{"formula": "Ta3CoRu2 intermetallic", "sg": "Cmmm", "xc": "ML-r2SCAN", "plasma frequency [eV]": 3.47}
{"formula": "tungsten cobalt silicide W4Co7Si", "sg": "Cmmm", "xc": "ML-r2SCAN", "plasma frequency [eV]": 2.37}